Machine-learning estimates, not calculations

When the Ti₂AlN(0001) (P6₃/mmc)/RuGa₂(001) (Fddd) interface is calculated with estimated r2SCAN+rVV10 (remark: this method failed a lab check: work of separation), the work of separation (WoS) is 4.5 J m⁻².